Neural-network predictions for known or invented materials:

[ML-r²SCAN+rVV10] Al(CO₃)F (space group #174): m_h* = 5.1 mₑ
[ML-r²SCAN+rVV10] GeSi2N4 (space group P-3m1): m_h* = 1.63 mₑ
[ML-r2SCAN] Dy₂SiO₄Se (space group #57): m_h* = 0.96 mₑ
[ML-r²SCAN+rVV10] SrGe3Se4 (space group Pm): m_h* = 0.48 mₑ